# ML estimates (not simulated directly)

Sc$_{6}$Rh$_{5}$Au (Cmmm) was studied in ML-r²SCAN, where its absorption of a small sphere in water (700 to 1350 nm) equals 6.05 μm²/μm³.
Ni$_{6}$Ge$_{2}$C (P$\bar{6}$2m) was studied in ML-r²SCAN, where its absorption of a small sphere in water (700 to 1350 nm) equals 4.45 μm²/μm³.
Sr2Ag4Al3 (Fmmm) was studied in ML-r²SCAN, where its absorption of a small sphere in water (700 to 1350 nm) equals 4.46 μm²/μm³.
Within ML-r²SCAN, La$_{3}$Pd$_{2}$Al$_{7}$ (R$\bar{3}$m) is found to have an absorption of a small sphere in water (700 to 1350 nm) of 4.58 μm²/μm³.